Compound, Symmetry, System, Method, Migration barrier [eV]
BaSi4O9, P-6c2, "Ba migration by the interstitial mechanism, charge: 2, path: the easiest", ML-HSE06 on a learned potential's paths, 3.55
rhombohedral La₂SSe₂, R3̄m, "interstitial La diffusion, ion charge: 3, path: the easiest", ML-r²SCAN+rVV10 on a learned potential's paths, 1.55
fcc Mo, -, "V_Mo migration, path: the easiest", ML-r²SCAN on a learned potential's paths, 1.44
tetragonal Al₂Mg₃O₉Sc₂, P4̄2₁c, "V_O migration, ion charge: -2, path: the easiest", ML-r²SCAN on a learned potential's paths, 1.16